Source of all values: a machine-learned model estimating the named method's output, not calculations or measurements. Some random noise has been added.

ML-predicted HSE06 predicts the neutral-state binding energy for one O atom in place of a host Mo atom as a nearest neighbour of Li on the Te sublattice in monolayer MoTe2 to be about 1.79 eV.
For the nearest-neighbour pair of Cu occupying one Ga site and the O_i defect in β-Ga2O3 (remark: all defects neutral), the binding energy expected from ML-predicted HSE06 is about 0.5 eV.
Using ML-predicted HSE06, we find that the binding energy for the 1NN complex of a single S interstitial with substitutional Te on the P site in GaP (remark: all defects neutral) is 1.46 eV.
In the case of a pair of adjacent defects in zircon, ZrSiO4 comprising a vacancy on the Si sublattice and one Mg atom in place of a host Si atom, the pair binding strength (energy by which the neutral pair lies below its separate neutral constituents) from ML-predicted HSE06 is about 2.7 eV.
For a complex of interstitial Ta and Si on the Al sublattice at nearest-neighbour separation in rhombohedral LaAlO3, the pairing energy (isolated neutral defects minus neutral pair, positive if bound) expected from ML-predicted HSE06 is 0.4 eV.
Result for a pair of adjacent defects in ZrSiO4 (I41/amd) comprising Y substituting for Si and Cr at an interstitial site, ML-predicted HSE06 level, binding energy (energy released when two neutral defects form a neutral pair): 6.1 eV.
This section concerns the Bi_O substitutional defect paired with the Ag-on-Sn substitution at nearest-neighbour distance in rutile SnO2, whose neutral-state binding energy in ML-predicted HSE06 is 4.9 eV.
